Compound, Theory, Remark, Result
Ge/In0.0625Al0.625Ga0.3125As heterostructure on Ge(110), ML-HSE06+SOC, this method failed a lab check, valence band discontinuity ΔEv (positive if higher in Ge) 1.0 eV
ZnTe0.5625Se0.4375/MgSe heterostructure on InP(001), ML-HSE06+SOC, this method failed a lab check, valence band discontinuity ΔEv (positive if higher in ZnSe0.4375Te0.5625) 1.6 eV
In0.9375Al0.0625As0.875Sb0.125/AlP on InAs0.8125Sb0.1875(110), ML-HSE06+SOC, this method failed a lab check, valence band discontinuity ΔEv (positive if higher in In0.9375Al0.0625As0.875Sb0.125) 0.5 eV
Zn0.5Cd0.5Se0.9375Te0.0625/In0.4375Al0.1875Ga0.375As heterostructure on Zn0.625Cd0.375Se(001), ML-HSE06+SOC, this method failed a lab check, valence band discontinuity ΔEv (positive if higher in Zn0.5Cd0.5Se0.9375Te0.0625) -0.6 eV
Zn0.875Mg0.125O/Ga0.0625Al0.9375N heterostructure on AlN(0001), ML-HSE06+SOC, this method failed a lab check, valence band discontinuity ΔEv (positive if higher in Mg0.125Zn0.875O) 0.8 eV
AlSb0.625As0.375/Ga0.9375Al0.0625Sb heterostructure on InAs(110), ML-HSE06+SOC, this method failed a lab check, valence band discontinuity ΔEv (positive if higher in AlAs0.375Sb0.625) -0.6 eV
In0.5Ga0.5P/Si0.65625Ge0.34375 on GaAs(001), ML-HSE06+SOC, this method failed a lab check, valence band discontinuity ΔEv (positive if higher in In0.5Ga0.5P) -0.5 eV
In0.625Ga0.375As/In0.5Ga0.5P on Al0.9375Ga0.0625As(001), ML-HSE06+SOC, this method failed a lab check, valence band discontinuity ΔEv (positive if higher in In0.625Ga0.375As) 0.7 eV
In0.3125Ga0.6875As0.0625P0.9375/Mg0.1875Zn0.8125Se heterostructure on AlAs(001), ML-HSE06+SOC, this method failed a lab check, valence band discontinuity ΔEv (positive if higher in In0.3125Ga0.6875As0.0625P0.9375) 0.7 eV
In0.1875Al0.8125As0.5P0.5/Ga0.125Al0.875As heterostructure on GaAs(001), ML-HSE06+SOC, this method failed a lab check, valence band discontinuity ΔEv (positive if higher in In0.1875Al0.8125As0.5P0.5) -0.2 eV
ZnTe0.625S0.375/Al0.1875In0.8125Sb heterostructure on InAs(001), ML-HSE06+SOC, this method failed a lab check, valence band discontinuity ΔEv (positive if higher in ZnS0.375Te0.625) -1.0 eV
In0.1875Al0.8125As0.1875Sb0.8125/In0.1875Ga0.8125As0.375Sb0.625 heterostructure on InP(001), ML-HSE06+SOC, this method failed a lab check, valence band discontinuity ΔEv (positive if higher in In0.1875Al0.8125As0.1875Sb0.8125) -0.2 eV
In0.625Ga0.375As0.6875P0.3125/Al0.3125In0.6875P heterostructure on InP(001), ML-HSE06+SOC, this method failed a lab check, valence band discontinuity ΔEv (positive if higher in In0.625Ga0.375As0.6875P0.3125) 0.4 eV
InP/Al0.6875In0.3125As heterostructure on In0.375Al0.625P(001), ML-HSE06+SOC, this method failed a lab check, valence band discontinuity ΔEv (positive if higher in InP) -0.1 eV
MgS/GaSb on In0.3125Ga0.6875P(110), ML-HSE06+SOC, this method failed a lab check, valence band discontinuity ΔEv (positive if higher in MgS) -2.5 eV
InAs/In0.125Al0.875As0.4375Sb0.5625 heterostructure on GaP(110), ML-HSE06+SOC, this method failed a lab check, valence band discontinuity ΔEv (positive if higher in InAs) 0.0 eV
InSb0.9375P0.0625/In0.8125Al0.0625Ga0.125P heterostructure on CdTe(001), ML-HSE06+SOC, this method failed a lab check, valence band discontinuity ΔEv (positive if higher in InP0.0625Sb0.9375) 0.5 eV
In0.6875Al0.3125As0.5625P0.4375/GaSb0.875As0.125 heterostructure on InP(001), ML-HSE06+SOC, this method failed a lab check, valence band discontinuity ΔEv (positive if higher in In0.6875Al0.3125As0.5625P0.4375) -1.1 eV
In0.5Ga0.5Sb/Hg0.125Cd0.25Mg0.625Te on In0.75Al0.25As(001), ML-HSE06+SOC, this method failed a lab check, valence band discontinuity ΔEv (positive if higher in In0.5Ga0.5Sb) 1.1 eV
InSb0.0625As0.9375/AlP heterostructure on In0.625Al0.375As(001), ML-HSE06+SOC, this method failed a lab check, valence band discontinuity ΔEv (positive if higher in InAs0.9375Sb0.0625) 0.8 eV
Si0.15625Ge0.84375/Si0.5Ge0.5 on Si0.5Ge0.5(110), ML-HSE06+SOC, this method failed a lab check, valence band discontinuity ΔEv (positive if higher in Si0.15625Ge0.84375) 0.4 eV
GaAs0.6875P0.3125/GaAs on InAs(001), ML-HSE06+SOC, this method failed a lab check, valence band discontinuity ΔEv (positive if higher in GaAs0.6875P0.3125) 0.0 eV
Zn0.4375Hg0.5625Se/Ga0.75Al0.25As heterostructure on InP(110), ML-HSE06+SOC, this method failed a lab check, valence band discontinuity ΔEv (positive if higher in Hg0.5625Zn0.4375Se) -0.4 eV
AlP/In0.1875Al0.75Ga0.0625As0.6875Sb0.3125 heterostructure on InP(001), ML-HSE06+SOC, this method failed a lab check, valence band discontinuity ΔEv (positive if higher in AlP) -0.6 eV